Output of a DFT surrogate

[ML-PBEsol + spin-orbit coupling] tetragonal YPtGe3 (space group No. 107): bulk resistivity at room temperature = 31.5 μΩ·cm
[ML-DFT-r2SCAN] tetragonal SmNi4Ru2 (space group No. 136): bulk resistivity at room temperature = 36.9 μΩ·cm
[ML-DFT-r2SCAN] hexagonal La7Cu3 (space group No. 186): bulk resistivity at room temperature = 306 μΩ·cm
[ML-DFT-r2SCAN] orthorhombic SrNi6Cu6 (space group No. 71): bulk resistivity at room temperature = 9.9 μΩ·cm
[ML-DFT-r2SCAN] tetragonal Ce8ThC9 (space group No. 139): bulk resistivity at room temperature = 123 μΩ·cm
[ML-DFT-r2SCAN] rhombohedral Ti3Mg4C5 (space group No. 166): bulk resistivity at room temperature = 23.3 μΩ·cm
[ML-DFT-r2SCAN] hexagonal Zr5Au3C (space group No. 193): bulk resistivity at room temperature = 152 μΩ·cm
[ML-DFT-r2SCAN] orthorhombic Sc2Co5B4 (space group No. 69): bulk resistivity at room temperature = 33.9 μΩ·cm
[ML-DFT-r2SCAN] BaCuTi2Ge (space group Pm): bulk resistivity at room temperature = 99 μΩ·cm
[ML-DFT-r2SCAN] trigonal Sc7GaP8 (space group No. 147): bulk resistivity at room temperature = 35.2 μΩ·cm
[ML-DFT-r2SCAN] cubic YH2 (space group No. 225): bulk resistivity at room temperature = 15.8 μΩ·cm
[ML-DFT-r2SCAN] tetragonal Sr2Sn3GeBi2 (space group No. 123): bulk resistivity at room temperature = 50 μΩ·cm
[ML-DFT-r2SCAN] CrNiB (space group Cmcm): bulk resistivity at room temperature = 31.3 μΩ·cm
[ML-DFT-PBEsol] TlMn(PO4)2 (space group R-3): bulk resistivity at room temperature = 66 μΩ·cm
[ML-PBEsol + spin-orbit coupling] cubic LaSn3 (space group No. 221): bulk resistivity at room temperature = 23.7 μΩ·cm
[ML-DFT-r2SCAN] Yb2Zr7Al8Si9 (space group P63mc): bulk resistivity at room temperature = 48 μΩ·cm
[ML-PBEsol + spin-orbit coupling] monoclinic CaPtBi (space group No. 8): bulk resistivity at room temperature = 52 μΩ·cm
[ML-DFT-r2SCAN] monoclinic Ni3FeV4Te8 (space group No. 6): bulk resistivity at room temperature = 167 μΩ·cm
[ML-DFT-r2SCAN] tetragonal Sr5Ag (space group No. 123): bulk resistivity at room temperature = 25.7 μΩ·cm
[ML-DFT-PBEsol] tetragonal PdAg2Pt4 (space group No. 123): bulk resistivity at room temperature = 9.6 μΩ·cm
[ML-DFT-r2SCAN] hexagonal PtBi (space group No. 194): bulk resistivity at room temperature = 12.8 μΩ·cm
[ML-DFT-r2SCAN] monoclinic Hf8As4S3 (space group No. 12): bulk resistivity at room temperature = 70 μΩ·cm
[ML-DFT-PBEsol] B2 CuBe: bulk resistivity at room temperature = 4.05 μΩ·cm
[ML-DFT-r2SCAN] hexagonal YAg5 (space group No. 191): bulk resistivity at room temperature = 13.0 μΩ·cm